Q: What does an ML model of the study of adsorption in HSE06 (starting from r²SCAN's structures) give for Pt14SbSe13(0001) (R3)?
A: The HSE06 ΔE_ads(H) is -0.3 eV.

Q: What does ML-r2SCAN give for crystalline Ti3VN4 on amorphous HfO2 (remark: a learned potential made the glass; this method failed a lab check)?
A: The effective work function is 3.8 eV.